None of the values below was calculated or measured; each is a machine-learned estimate of what the named method would yield. Some random noise has been added.

Using surrogate HSE06, we find that the pair dissociation energy (energy needed to split the neutral pair into isolated neutral defects) for Ge containing Sr at a site normally held by Ge and a substitutional Sb atom as nearest neighbours is 1.5 eV.
At the surrogate r2SCAN level, the interfacial dopant segregation energy for one Nb atom in an interstitial position at the boundary between Ge(001) and a film of Nb5Si3 (relaxed from COD 1528784) (remark: an idealized interface) is -3.3 eV.
At the surrogate HSE06 level, the pair binding strength (energy by which the neutral pair lies below its separate neutral constituents) for the nearest-neighbour pair of a single H interstitial and interstitial F in ZnS (F-43m) is 3.49 eV.
Density functional theory with surrogate r2SCAN puts the relaxed interfacial work of separation for the Ag(111)/Mn5Si3-type Ti5Si3(10-10) junction incorporating Cl at 0.75 monolayer coverage (remark: not checked against measurements) at 0.4 J/m2.
Within the surrogate r2SCAN approximation, the relaxed separation work for the CoAl(110)/rock salt-type TiC(001) junction incorporating 1.2e15 C atoms per square centimetre (remark: not checked against measurements) takes the value about 2.8 J/m2.
Checked the surrogate HSE06 defect-pair binding energy (all species neutral, positive for attraction) for a pair of adjacent defects in SiGe comprising La on the Ge sublattice and one Be atom in place of a host Si atom and got about 1.7 eV.
In this work, the segregation energy (final minus initial energy as the dopant leaves the semiconductor interior for the best interface site) for the Zr3Au (relaxed from COD 1510331)/Si(110) interface with substitutional Zn (remark: an idealized interface) at the surrogate r2SCAN level is -1.7 eV.
We report the surrogate r2SCAN interfacial segregation energy (energy at the preferred interface site, taking the semiconductor interior as zero) for interstitial Al at the interface that Si(110) forms with Ni3Ge (Cu3Au type) (remark: an idealized interface) as about -2.9 eV.
The table lists the surrogate HSE06 defect binding energy (pair and separate parts all uncharged, positive means bound) for the nearest-neighbour configuration of Sn at a site normally held by Ge and an extra Zr atom between lattice sites in Ge as 0.29 eV.
What does surrogate HSE06 give for the defect-pair binding energy (all species neutral, positive for attraction) of one Se atom in place of a host O atom directly beside a single O vacancy in wurtzite BeO? 0.4 eV.
We consider the Mo(110)/rhombohedral perovskite-type LaAlO3(10-14) stack with a sheet density of 7.4e14 Ti atoms per cm² between the layers (remark: not checked against measurements), for which the surrogate r2SCAN impurity-modified work of separation is 1.4 J/m².
